Machine-learning estimates for possibly hypothetical materials.

| Crystal | Method | Remark | Vth change [V] |
|---|---|---|---|
| amorphous SiO2/HfO2 stack with an oxide layer whose cations are 50% molybdenum and 50% ytterbium | ML-r²SCAN | a learned potential made the glass; this method failed a lab check; the HfO2 is largely crystalline | -0.122 |
| amorphous SiO2/HfO2 with an oxide layer of 75% La and 25% Al | ML-r²SCAN | a learned potential made the glass; this method failed a lab check; the HfO2 is largely crystalline | -0.507 |
| amorphous SiO2/HfO2 with an oxide layer of Tb | ML-r²SCAN | a learned potential made the glass; this method failed a lab check; the HfO2 is largely crystalline | -0.410 |
| amorphous SiO2/HfO2 with an oxide layer of 50% Mo and 50% Sc | ML-r²SCAN | a learned potential made the glass; this method failed a lab check; the HfO2 is largely crystalline | -0.162 |
| amorphous SiO2/HfO2 stack with an oxide layer whose cations are 50% dysprosium and 50% zirconium | ML-r²SCAN | a learned potential made the glass; this method failed a lab check; the HfO2 is largely crystalline | -0.233 |
| amorphous SiO2/HfO2 with an oxide layer of 50% Lu and 50% W | ML-r²SCAN | a learned potential made the glass; this method failed a lab check; the HfO2 is largely crystalline | -0.099 |
| amorphous SiO2/HfO2 stack with an oxide layer whose cations are 75% cesium and 25% dysprosium | ML-r²SCAN | a learned potential made the glass; this method failed a lab check; the HfO2 is largely crystalline | -1.769 |
| a-SiO2/(Ba,Ta)O_x/a-HfO2 (interlayer with Ba:Ta = 50:50 and 10.9×10¹⁴ cations cm⁻²) | ML-r²SCAN | a learned potential made the glass; this method failed a lab check; the HfO2 is largely crystalline | -0.784 |
| amorphous SiO2/HfO2 stack with an oxide layer whose cations are 75% tungsten and 25% germanium | ML-r²SCAN | a learned potential made the glass; this method failed a lab check; the HfO2 is largely crystalline | -0.193 |
| SiO2/HfO2 (amorphous, dipole layer: Ho oxide) | ML-r²SCAN | a learned potential made the glass; this method failed a lab check; the HfO2 is largely crystalline | -0.340 |
| amorphous SiO2/HfO2 with an oxide layer of 75% Y and 25% Pr | ML-r²SCAN | a learned potential made the glass; this method failed a lab check; the HfO2 is largely crystalline | -0.457 |
| amorphous SiO2/HfO2 stack with an oxide layer whose cations are 50% tungsten and 50% gadolinium | ML-r²SCAN | a learned potential made the glass; this method failed a lab check; the HfO2 is largely crystalline | -0.246 |